compound & space group & theory & luminous transmittance of a 10 nm thick film [%] \\
\hline
YCu$_2$Si$_2$Ni$_3$Ag & Cmme, no. 67 & ML-r2SCAN meta-GGA & 32 \\
In$_2$CoCa$_2$ & C2/m, no. 12 & ML-r2SCAN meta-GGA & 30 \\
Rh2Pt3Zn4 & C2/m & ML-r2SCAN meta-GGA & 22 \\
Y$_8$CP$_3$Si$_3$ & R$\bar{3}$m, no. 166 & ML-r2SCAN meta-GGA & 39 \\
CuSr$_2$B$_2$ & C2/m, no. 12 & ML-r2SCAN meta-GGA & 51 \\
HfAlGe$_2$ & P4/mmm, no. 123 & ML-r2SCAN meta-GGA & 20 \\
Ti7WN8 & Fm-3m & ML-r2SCAN meta-GGA & 59 \\
Zn$_5$PdSr$_6$ & Cmmm, no. 65 & ML-r2SCAN meta-GGA & 44 \\
Ca3Zn14Ge4Pd3 & C2 & ML-r2SCAN meta-GGA & 18 \\
GaPtTi$_2$ & R$\bar{3}$m, no. 166 & ML-r2SCAN meta-GGA & 25 \\
Fe$_2$Si$_3$Sn$_{10}$Pd$_9$ & P$\bar{3}$, no. 147 & ML-r2SCAN meta-GGA & 18 \\
Al$_4$Nb$_2$Ta$_2$Pa & C2/c, no. 15 & ML-r2SCAN meta-GGA & 20 \\